Surrogate-model predictions

Fd-3m Pd13Te3(100) on P63/mmc VP(10-10) / ML-estimated r2SCAN+rVV10 / separation work: 2.88 J m-2
tetragonal MoSi2(110) with a monoclinic TiO(001) overlayer / ML-estimated r2SCAN+rVV10 / separation work: 2.62 J m-2
hexagonal Pt2Ge(10-11) with a cubic FeNi3(110) overlayer / ML-estimated r2SCAN+rVV10 / separation work: 3.57 J m-2
hexagonal Nb2AlC(10-10) with a fcc Pt(100) overlayer / ML-estimated r2SCAN+rVV10 / separation work: 4.32 J m-2
I4/mcm Hf2Si(001) on Cmcm CaAg(010) / ML-estimated r2SCAN+rVV10 / separation work: 1.92 J m-2
cubic BP(100) with a hexagonal WN(10-12) overlayer / ML-estimated r2SCAN+rVV10 (remark: this method failed a lab check: work of separation) / separation work: 3.98 J m-2
Re(0001)/Y-terminated YB2(0001) / ML-estimated r2SCAN+rVV10 (remark: this method has passed no lab check, and failed one on pairs that react) / ideal work of separation (W_sep): 3.38 J m-2
tetragonal SnO(001) with a tetragonal Cr5B3(001) overlayer / ML-estimated r2SCAN+rVV10 (remark: this method failed a lab check: work of separation) / separation work: 1.9 J m-2
orthorhombic ScGe(001) with a cubic LaS(100) overlayer / ML-estimated r2SCAN+rVV10 / separation work: 1.1 J m-2
Pnma PtSi(101) on I4/mmm Ba2ZnN2(110) / ML-estimated r2SCAN+rVV10 (remark: this method failed a lab check: work of separation) / separation work: 1.69 J m-2
P6/mmm ZrB2(11-20) on P63/mmc Ti2GaN(10-11) / ML-estimated r2SCAN+rVV10 / separation work: 3.2 J m-2
cubic ScAuSn(110) with a cubic ScPd3(110) overlayer / ML-estimated r2SCAN+rVV10 (remark: this method failed a lab check: work of separation) / separation work: 3.11 J m-2
F-43m BN(100) on Fm-3m BaTe(100) / ML-estimated r2SCAN+rVV10 / separation work: 0.84 J m-2
rhombohedral PdCoO2(01-12) with an orthorhombic Hf3AlN(001) overlayer / ML-estimated r2SCAN+rVV10 / separation work: 3.73 J m-2
P63/mmc Ru(10-11) on Fm-3m Ir2P(110) / ML-estimated r2SCAN+rVV10 / separation work: 4.81 J m-2
rhombohedral GaF3(0001) with a trigonal CaO2H2(0001) overlayer / ML-estimated r2SCAN+rVV10 / separation work: 0.53 J m-2
cubic ScAuSn(100) with a cubic CoSi(100) overlayer / ML-estimated r2SCAN+rVV10 (remark: this method failed a lab check: work of separation) / separation work: 2.67 J m-2
rhombohedral CaCN2(11-20) with a cubic NiAl(110) overlayer / ML-estimated r2SCAN+rVV10 (remark: this method failed a lab check: work of separation) / separation work: 0.67 J m-2
Ir(001) on TiO2(101) (rutile structure) / ML-estimated r2SCAN+rVV10 (remark: this method failed a lab check: a work of adhesion's change between two substrates) / ideal work of separation (W_sep): 2.06 J m-2
rhombohedral Sb2Te3(0001) with a cubic PbSe(100) overlayer / ML-estimated r2SCAN+rVV10 / separation work: 0.31 J m-2
RuAl(110) on NaF(001) (rock salt structure) / ML-estimated r2SCAN+rVV10 (remark: this method failed a lab check: a work of adhesion's change between two substrates) / ideal work of separation (W_sep): 0.36 J m-2
rhombohedral NiCl2(0001) with a CsCl-type TmTl(111) overlayer / ML-estimated r2SCAN+rVV10 (remark: this method failed a lab check: work of separation) / separation work: 0.99 J m-2
Pd(001)/Ni2B(101) / ML-estimated r2SCAN+rVV10 (remark: this method has passed no lab check, and failed one on pairs that react) / ideal work of separation (W_sep): 3.94 J m-2
hexagonal Sc2O2S(0001) with a tetragonal NbTe4(110) overlayer / ML-estimated r2SCAN+rVV10 (remark: this method failed a lab check: work of separation) / separation work: 0.21 J m-2
fcc Ag(111) with a hexagonal ScB2(0001) overlayer / ML-estimated r2SCAN+rVV10 / separation work: 2.86 J m-2
fcc Ag(110) with a tetragonal Ta2Si(101) overlayer / ML-estimated r2SCAN+rVV10 / separation work: 2.57 J m-2
orthorhombic FeAl3Si2(001) with a perovskite Ti3AlC(100) overlayer / ML-estimated r2SCAN+rVV10 / separation work: 3.64 J m-2
β-TeO3(0001) with a hexagonal WS2(0001) overlayer / ML-estimated r2SCAN+rVV10 / separation work: 0.85 J m-2
tetragonal Ba2SnO4(001) with a fcc Ag(100) overlayer / ML-estimated r2SCAN+rVV10 (remark: this method failed a lab check: work of separation) / separation work: 0.64 J m-2
CsCl-type NdHg(111) with a L12 Ni3Si(110) overlayer / ML-estimated r2SCAN+rVV10 / separation work: 3.34 J m-2
Bi(0001) on YTaO4(−111) (M′-fergusonite structure) / ML-estimated r2SCAN+rVV10 (remark: this method failed a lab check: a work of adhesion's change between two substrates) / ideal work of separation (W_sep): 0.33 J m-2
rhombohedral NiCl2(0001) with a tetragonal Tb2O2Te(101) overlayer / ML-estimated r2SCAN+rVV10 / separation work: 0.52 J m-2